| Formula | Space group | System | Method | Remark | Result |
|---|---|---|---|---|---|
| TlSbO₃ | No. 148 | evaluated at temperature T = 300 K | ML-r2SCAN | - | lattice contribution to thermal conductivity in the isotopically pure limit 4 W/(m K) |
| Lu3Si5 on 6H-SiC(000-1) | - | - | ML-r²SCAN with HSE06 band edges | this method failed a lab check | n-type Schottky barrier height 1.5 eV |
| BL AuI | - | - | ML-r²SCAN+rVV10 | this method failed a lab check | separation energy per unit area 0.26 J/m² |
| amorphous titanium magnesium boron oxynitride (Mg/(Ti+Mg+B) = 0.38, B/(Ti+Mg+B) = 0.09, N/(N+O) = 0.33) | - | - | ML-r²SCAN with HSE06's shift | a learned potential made the glass; this method failed a lab check | estimated Tauc band gap 3.4 eV |
| Fe₀.₆₈Nb₀.₁₅Sc₀.₁₁Cr₀.₀₆ glass | - | - | ML-r2SCAN | a learned potential made the glass | mass density 7.1 g cm⁻³ |
| W2SeO9 | Pc | (010) surface | ML-PBEsol | - | VBM depth below vacuum 8.4 eV |
| BaLaPt2Zn2 | P-3m1 | (10-11) surface | ML-r2SCAN | - | surface energy per unit area 0.8 J/m² |
| amorphous Zr₀.₈₉Te₀.₀₅Ge₀.₀₆Ox | - | - | ML-r2SCAN | a learned potential made the glass | static dielectric constant ε0 22 |
| crystalline BiNbC₂/a-ZrO₂ | - | - | ML-r2SCAN | a learned potential made the glass | W_sep (unrelaxed) 1.0 J/m² |
| CrIn intermetallic | No. 129 | (001) surface plane | ML-r2SCAN | - | E_ads(C) from r2SCAN 3.5 eV |
| BiLuO3/La0.5Y0.5Al0.5Sc0.5O3 on YLuO3(001) | - | - | an ML model of a dielectric-dependent hybrid+SOC | this method failed a lab check | valence-band offset (BiLuO₃ minus La₀.₅Y₀.₅Al₀.₅Sc₀.₅O₃) 1.0 eV |
| AuZn (111) (Pm3̄m)/Ba₂Bi₂O₅ (101̄) (P2₁/c) | - | - | ML-r²SCAN+rVV10 with HSE06 band edges | this method failed a lab check | n-type Schottky barrier height 0.5 eV |